{"formula": "Gd2VO5", "sg": "P21/m", "case": "O migration by the vacancy mechanism, charge: -2, path: the easiest", "xc": "ML-r²SCAN on a learned potential's paths", "Em [eV]": 0.50}
{"formula": "Gd2Ti2O7 (110) (Fd-3m) covered by HoRh (111) (Pm-3m)", "xc": "ML-r²SCAN+rVV10", "remark": "this method failed a lab check", "separation work [J m⁻²]": 1.73}
{"formula": "Ge10H17C10N2", "sg": "P1", "xc": "ML-r²SCAN+rVV10", "electron band mass [m₀]": 1.50}
{"formula": "PdPt8Rh7Ta8Zn8", "sg": "Cmmm", "xc": "ML-r²SCAN", "ħω_p [eV]": 3.07}
{"formula": "single-layer PdSe2 on an Al (111) electrode", "xc": "ML-r²SCAN+rVV10", "energy per unit area to separate the interface into unrelaxed slabs [J m⁻²]": 2.28}
{"formula": "As6KNbSr3", "sg": "P2_1", "case": "(113) slab", "xc": "ML-r²SCAN", "ionisation energy [eV]": 3.34}
{"formula": "Ag5InSn", "sg": "R3m", "case": "(11-20) surface", "xc": "ML-r²SCAN", "work function [eV]": 4.28}
{"formula": "Ce (001) deposited on HfO2 (001) (tetragonal zirconia type)", "xc": "ML-r²SCAN+rVV10", "remark": "this method failed a lab check", "ideal work of separation (W_sep) [J m⁻²]": 1.97}
{"formula": "NiGe (001) (Pnma) on MnPS3 (001) (C2/m)", "xc": "ML-r²SCAN+rVV10 with HSE06 band edges", "remark": "this method failed a lab check", "n-SBH [eV]": 0.69}
{"formula": "CaO4W", "sg": "P2/c", "xc": "ML-r²SCAN", "static εr": 13.4}
{"formula": "Nb", "sg": "Im-3m", "case": "dilute Ti solute", "xc": "ML-r²SCAN", "solution energy relative to the elemental solute [eV]": 0.20}
{"formula": "Co3FeO15Pa2PuSr2", "sg": "R-3m", "xc": "ML-HSE", "predicted bandgap [eV]": 2.48}
{"formula": "Rb3NaZr2O6", "sg": "Pmn21", "xc": "ML-r²SCAN", "remark": "without LO-TO splitting", "top zone-centre optical mode [cm^-1]": 719}
{"formula": "a-Sn21Zr12.3O66.7", "xc": "ML-r²SCAN+rVV10", "remark": "a learned potential made the glass", "density (d) [g/cc]": 6.13}
{"formula": "Al12As15Ga4Se", "sg": "I4_1/amd", "xc": "ML-r²SCAN", "modulus of rigidity (G) [GPa]": 35.9}
{"formula": "TlInTe2", "sg": "I4/mcm", "xc": "ML-r²SCAN", "remark": "without LO-TO splitting", "top zone-centre optical mode [cm^-1]": 183}
{"formula": "amorphous Al0.9Zn0.1O1.45 on GaP", "xc": "ML-r²SCAN with hybrid band edges", "remark": "a learned potential made the glass; this method failed a lab check", "CBO (Al0.9Zn0.1O1.45 relative to GaP) [eV]": 1.46}
{"formula": "Bi9Sb", "sg": "Cm", "xc": "ML-r²SCAN", "resistivity ρ at 300 K [μΩ cm]": 66}
{"formula": "amorphous SiO2/HfO2 with an oxide layer of 75% Sc and 25% Hg", "xc": "ML-r²SCAN", "remark": "a learned potential made the glass; this method failed a lab check; the HfO2 is largely crystalline", "Vth shift [V]": -0.488}
{"formula": "Cd4IrO7", "sg": "F-43m", "xc": "ML-r²SCAN", "predicted bandgap [eV]": 0.24}
{"formula": "Cu2Ge2Ir10Ta8Ti3", "sg": "Pmmm", "xc": "ML-r²SCAN", "predicted bandgap [eV]": 0.00}
{"formula": "Ag2Ni10SiY", "sg": "R-3m", "xc": "ML-r²SCAN+D4", "predicted bandgap [eV]": 0.00}
{"formula": "Ce2Np2S7", "sg": "Imm2", "xc": "ML-r²SCAN", "orientation-averaged linear expansion coefficient α(300 K) [ppm/°C]": 12.5}
{"formula": "AgCoSe2", "sg": "P21/m", "xc": "ML-optB86b-vdW", "formation energy from the elements [eV/atom]": -0.24}